formula & functional & remark & effective work function [eV] \\
\hline
film of MoSi on a-ZrO2 & ML-r2SCAN & a learned potential made the glass; this method failed a lab check & 4.10 \\
film of Hf3Be on a-Al2O3 & ML-r2SCAN & a learned potential made the glass; this method failed a lab check & 3.66 \\
film of BaPb on a-HfSiO4, interfacial oxygen 2 nm⁻² & ML-r2SCAN & a learned potential made the glass; this method failed a lab check & 3.80 \\
film of Y3Pt on a-SiO2 & ML-r2SCAN & a learned potential made the glass; this method failed a lab check & 3.18 \\
PdSi on amorphous ZrO2 & ML-r2SCAN & a learned potential made the glass; this method failed a lab check & 4.06 \\
crystalline Ta3HfC4 on amorphous Al2O3 with 2 O/nm² between them & ML-r2SCAN & a learned potential made the glass; this method failed a lab check & 4.95 \\
film of crystalline MoPt on a-HfO2 & ML-r2SCAN & a learned potential made the glass; this method failed a lab check & 4.46 \\
film of SbSi on a-Al2O3 & ML-r2SCAN & a learned potential made the glass; this method failed a lab check & 4.35 \\
film of Cd on a-HfSiO4, interfacial oxygen 7 nm⁻² & ML-r2SCAN & a learned potential made the glass; this method failed a lab check & 4.98 \\
film of Nb3Be on a-Al2O3 & ML-r2SCAN & a learned potential made the glass; this method failed a lab check & 3.89 \\
film of Ag3Ru on a-ZrO2 & ML-r2SCAN & a learned potential made the glass; this method failed a lab check & 4.14 \\
film of CaIn on a-HfSiO4 & ML-r2SCAN & a learned potential made the glass; this method failed a lab check & 3.68 \\
film of CaMn on a-HfO2, interfacial oxygen 2 nm⁻² & ML-r2SCAN & a learned potential made the glass; this method failed a lab check & 3.31 \\
film of Al3Mn on a-ZrO2 & ML-r2SCAN & a learned potential made the glass; this method failed a lab check & 3.61 \\
film of Sc3V on a-HfSiO4, interfacial oxygen 2 nm⁻² & ML-r2SCAN & a learned potential made the glass; this method failed a lab check & 3.74 \\
film of largely disordered Zr3Cr on a-HfSiO4 & ML-r2SCAN & a learned potential made the glass; this method failed a lab check & 3.87 \\
film of Sb3Ti on a-ZrO2 & ML-r2SCAN & a learned potential made the glass; this method failed a lab check & 4.30 \\
film of crystalline Zr3Mg on a-Al2O3, interfacial oxygen 7 nm⁻² & ML-r2SCAN & a learned potential made the glass; this method failed a lab check & 3.35 \\
film of PtRe on a-HfO2 & ML-r2SCAN & a learned potential made the glass; this method failed a lab check & 4.62 \\
film of InRu on a-ZrO2 & ML-r2SCAN & a learned potential made the glass; this method failed a lab check & 3.97 \\
film of crystalline Cd3AlC4 on a-HfSiO4, interfacial oxygen 2 nm⁻² & ML-r2SCAN & a learned potential made the glass; this method failed a lab check & 4.24 \\
film of Zr3Mo on a-HfO2 & ML-r2SCAN & a learned potential made the glass; this method failed a lab check & 3.52 \\
film of largely disordered WY on a-Al2O3 & ML-r2SCAN & a learned potential made the glass; this method failed a lab check & 3.32 \\
film of Ru3Ni on a-HfSiO4 & ML-r2SCAN & a learned potential made the glass; this method failed a lab check & 4.63 \\
film of PtMg on a-Al2O3 & ML-r2SCAN & a learned potential made the glass; this method failed a lab check & 3.72 \\
film of BeAu3 on a-ZrO2 & ML-r2SCAN & a learned potential made the glass; this method failed a lab check & 4.20 \\
Re3Cr on amorphous SiO2 & ML-r2SCAN & a learned potential made the glass; this method failed a lab check & 4.22 \\
film of crystalline AgBaC2 on a-Al2O3 & ML-r2SCAN & a learned potential made the glass; this method failed a lab check & 3.48 \\
film of crystalline WBeC2 on a-ZrO2, interfacial oxygen 7 nm⁻² & ML-r2SCAN & a learned potential made the glass; this method failed a lab check & 4.07 \\
film of Pt3Re on a-ZrO2 & ML-r2SCAN & a learned potential made the glass; this method failed a lab check & 4.83 \\
film of crystalline Hf3TaC4 on a-ZrO2 & ML-r2SCAN & a learned potential made the glass; this method failed a lab check & 4.00 \\
film of Ni3Pd on a-HfO2 & ML-r2SCAN & a learned potential made the glass; this method failed a lab check & 4.44 \\